Estimated by a model fitted to DFT

At the estimated r2SCAN+rVV10 level, the silver subfluoride (01$\bar{1}$1)/thallium(I) oxide (0001) interface (remark: this method failed a lab check: work of separation) shows a work of separation of 0.74 J/m².

According to estimated r2SCAN+rVV10, the YPt$_2$ (111)/iridium (100) interface has a work of separation of 4.87 J/m².

According to estimated r2SCAN+rVV10, the nickel diantimonide (010)/niobium gallium carbide (0001) interface has a work of separation of 2.83 J/m².

According to estimated r2SCAN+rVV10, I4/mmm MoSi2(001) on F-43m GaAs(110) (remark: this method failed a lab check: work of separation) has a work of separation of 1.25 J/m².

According to estimated r2SCAN+rVV10, Pm-3m VTc(110) on P3121 BaZnO2(01-12) (remark: this method failed a lab check: work of separation) has a work of separation of 2.12 J/m².

At the estimated r2SCAN+rVV10 level, Pnma IrSi(010) on P4/mbm V3B2(110) shows a work of separation of 4.93 J/m².

At the estimated r2SCAN+rVV10 level, the TiGa$_3$ (001)/scandium monoselenide (100) interface shows a work of separation of 2.15 J/m².

At the estimated r2SCAN+rVV10 level, the dinickel silicide (100)/Sc$_4$C$_3$ (100) interface (remark: this method failed a lab check: work of separation) shows a work of separation of 3.87 J/m².

According to estimated r2SCAN+rVV10, the ruthenium dioxide (101)/ditungsten boride (001) interface has a work of separation of 5 J/m².

At the estimated r2SCAN+rVV10 level, the SrZn$_2$P$_2$ (0001)/calcium sulfide (100) interface shows a work of separation of 0.63 J/m².

According to estimated r2SCAN+rVV10, C2/m Ni3Sn4(001) on I4/mmm Ba2ZrO4(001) (remark: this method failed a lab check: work of separation) has a work of separation of 0.81 J/m².

According to estimated r2SCAN+rVV10, the ferroelectric orthorhombic zirconia (110)/lithium triborate (100) interface has a work of separation of 1.89 J/m².

At the estimated r2SCAN+rVV10 level, the TiRu (111)/CoGa$_3$ (111) interface shows a work of separation of 4.33 J/m².

According to estimated r2SCAN+rVV10, the magnesium germanium phosphide (001)/barium zirconate (110) interface has a work of separation of 1.46 J/m².

At the estimated r2SCAN+rVV10 level, the NbIr$_3$ (100)/Ba$_3$GeO (010) interface (remark: this method failed a lab check: work of separation) shows a work of separation of 1.71 J/m².

According to estimated r2SCAN+rVV10, the dysprosium dihydride (111)/rhodium (110) interface has a work of separation of 3.36 J/m².